Estimates, from a fitted model

For each compound: ML-estimated band gap [eV]; ML-estimated Debye temperature [K]; ML-estimated shear modulus μ [gigapascals]; ML-estimated static dielectric constant; ML-estimated compression modulus [gigapascals]
MgBr2·H2O = 6.28, 241, 13.0, 6.3, 20.9
Ga2Sr3As4 = 1.14, 259, 28.3, 16, 48.0
V2H14N2O9 = 3.72, 382, 13.0, 5.9, 24.9
Pt2Cu2Ga3F17 = 3.19, 311, 28.1, 5.8, 45.9
Rb2CuH2Br0.3Cl1.7 = 3.75, 186, 9.3, 6.0, 18.5
RbBaAsSe3 = 2.02, 155, 10.4, 10, 18.9
Mg3HoRhO6 (R-3c) = 2.72, 534, 85, 11, 155
La0.07Pr0.93H3 = 2.07, 389, 44.9, 21, 71
Ti2Lu2Se4S3 = 0.42, 225, 26.5, 37, 48.9
V2Ba3S7 = 0.88, 223, 15.9, 16, 38.3
Cs2SnI5.2Cl0.8 = 1.36, 101, 5.1, 9, 10.4
CdInTe1.88O0.12I = 1.78, 131, 10.4, 11, 20.0
Ga2Se2S7 = 2.30, 214, 11.2, 7.8, 18.0
CrH3ClO4 = 2.49, 275, 9.4, 5.5, 17.9
Sr0.25Fe0.75Mn7O12 = 1.35, 537, 65, 19, 180
Rb5P5Se12 = 2.15, 136, 6.6, 8, 13.3